Estimated by a model fitted to DFT

Formula, Space group, System, Functional, Remark, Transition level above valence band (+1/0) [eV]
wurtzite OZn, "P6₃mc, #186", Na-As pair (Na(Zn)–As(Zn)), surrogate DFT-HSE06, shallow levels aren't counted, 1.89